Estimates for ideal, clean interfaces

ML-r²SCAN+rVV10 predicts that cubic Fe3O4(110) on a monoclinic Cu2SiS3(010) substrate (remark: this method failed a lab check: work of separation) has a work of separation of 0.9 J/m².